These calculated values have been blurred a little, so none is exact

approximate HSE06 gives a single N atom replacing O directly beside Ca substituting for Hf in monoclinic HfO2 a complex binding energy with E_F at mid-gap of -0.77 eV. approximate HSE06 predicts that substitutional Ga on the Si site and one Si atom in place of a host C atom side by side in 4H-SiC (remark: Ga_Si–Si_C can rearrange into a lower defect) has a binding energy for E_F pinned at mid-gap of 0.03 eV.